Approximate values from a learned model for possibly hypothetical materials:

compound; symmetry; case; theory; remark; result
Cd3Cs2Te4; Pnma, No. 62; Cd–Cs antisite pair, charge: 0; ML-r2SCAN+rVV10; -; total energy change on exchanging the positions of two nearby atoms 2.07 eV
As28Cd7GeIn28S10; P-1, No. 2; -; ML-r2SCAN+rVV10; -; bulk modulus K 54 GPa
Mg3Rh4Pt; Pmmm; -; ML-r²SCAN; -; shear modulus G 74 GPa
largely disordered PtY/amorphous ZrO2 interface, with 7 O/nm² at the interface; -; -; ML-r²SCAN; a learned potential made the glass; ideal work of separation with unrelaxed surfaces 3.87 J m⁻²
N5Y6; C2/m, No. 12; -; ML-r²SCAN; -; bulk modulus K 139 GPa
Cs2TeF6; Fm-3m; -; ML-r2SCAN+rVV10; -; estimated band gap 4.52 eV
Pt2Sr5; C2/c, No. 15; V_Sr migration, path: the easiest; ML-r2SCAN on a learned potential's paths; -; migration barrier 0.52 eV
CeB4; P4/mbm; -; ML-r²SCAN; -; estimated band gap 0.00 eV
Ca4K6S4Se3; P63cm, No. 185; -; ML-HSEsol; -; ΔEf -1.72 eV/atom
amorphous C70H30 at 1.848 g/cm³; -; -; ML-r2SCAN+rVV10; a learned potential made the glass; per-atom formation energy 0.25 eV/atom
Mo4PtAl6B4; Pmmm; -; ML-r²SCAN; -; estimated band gap 0.00 eV
BaPb2Se3(011) surface; Immm, No. 71; -; ML-r2SCAN+rVV10; -; E_vac − E_VBM 4.58 eV